Surrogate-model predictions

With surrogate r2SCAN+rVV10, we obtain for R-3 Y6WO12(10-11) on F-43m ZnS(110) a work of separation W_sep of 0.8 J/m².

Calculations on V8N(100) (P42/mnm) covered by HgIn(11-20) (R-3m) with surrogate r2SCAN+rVV10 yield a work of separation W_sep of 3 J/m².

Calculations on TbMg(110) (Pm-3m) covered by V3B2(100) (P4/mbm) with surrogate r2SCAN+rVV10 yield a work of separation W_sep of 3 J/m².

With surrogate r2SCAN+rVV10, we obtain for PbTi3O7(001) (P21/m) covered by Bi(0001) (R-3m) (remark: this method failed a lab check: work of separation) a work of separation W_sep of 0.4 J/m².

Calculations on a Ce(111)/RhSi(110) (FeSi structure) stack with surrogate r2SCAN+rVV10 (remark: this method has passed no lab check, and failed one on pairs that react) yield a work of separation W_sep of 3.1 J/m².

Calculations on Fd-3m ZrW2(100) on Im-3m Na(110) with surrogate r2SCAN+rVV10 yield a work of separation W_sep of 1.5 J/m².

With surrogate r2SCAN+rVV10, we obtain for Pmc21 AlGaN2(110) [wurtzite (10-10)] on C2/m MgV2O6(001) a work of separation W_sep of 1.4 J/m².

With surrogate r2SCAN+rVV10, we obtain for CaZn2P2(0001) (P-3m1) covered by LaMg(100) (Pm-3m) (remark: this method failed a lab check: work of separation) a work of separation W_sep of 1.9 J/m².

With surrogate r2SCAN+rVV10, we obtain for CoGe2(111) (Cmce) covered by Al(110) (Fm-3m) a work of separation W_sep of 2.1 J/m².

With surrogate r2SCAN+rVV10, we obtain for Al(110) (Fm-3m) covered by Pt3Si(10-1) (C2/m) a work of separation W_sep of 3.6 J/m².

Calculations on CdF2(110) (Fm-3m) covered by Ca3SiO(001) (Pnma) with surrogate r2SCAN+rVV10 yield a work of separation W_sep of 2.2 J/m².

With surrogate r2SCAN+rVV10, we obtain for Cmmm Ta5B6(010) on P63mc CdSe(11-20) (remark: this method failed a lab check: work of separation) a work of separation W_sep of 1.2 J/m².